{"compound": "a-Al–Si–Ge–O (21.4 at.% Al, 7.7 at.% Si, 7.7 at.% Ge and 63.1 at.% O)", "method": "ML-r²SCAN+rVV10", "remark": "a learned potential made the glass", "E_form [eV atom⁻¹]": -2.79}
{"compound": "a-Ge–La–Ti–O (22.9 at.% Ge, 5.5 at.% La, 5.8 at.% Ti and 65.8 at.% O)", "method": "ML-r²SCAN+rVV10", "remark": "a learned potential made the glass", "E_form [eV atom⁻¹]": -2.31}